Rough figures, taken from calculations and perturbed at random

{"compound": "hexagonal La2O3", "space_group": "P-3m1", "system": "first-neighbour pair formed by Si on the La sublattice and Hf substituting for La", "method": "approximate HSE06", "remark": "the host may rearrange around Hf_La–Si_La(0)", "E_C − ε(+2/0) [eV]": 1.19}
{"compound": "quartz-type GeO2", "system": "nearest-neighbour pair of the Y-on-Ge substitution and one N atom in place of a host O atom", "method": "approximate HSE06", "remark": "N_O–Y_Ge can rearrange into a lower defect; the host may rearrange around N_O–Y_Ge(+1); the host may rearrange around N_O–Y_Ge(+2)", "ε(+2/+1) measured down from the conduction band edge [eV]": 4.13}
{"compound": "monoclinic ZrO2", "system": "N_O-Ti_Zr complex", "method": "approximate HSE06", "ε(+2/-1) measured down from the conduction band edge [eV]": 3.43}
{"compound": "polar orthorhombic HfO2", "space_group": "Pca21", "system": "C_O-C_O complex", "method": "approximate HSE06", "remark": "the host may rearrange around C_O–C_O(+6); C_O–C_O(+6) may not be converged; C_O–C_O(+4) may not be converged; a level of C_O–C_O may be missing", "transition level below conduction band (+6/+4) [eV]": 4.67}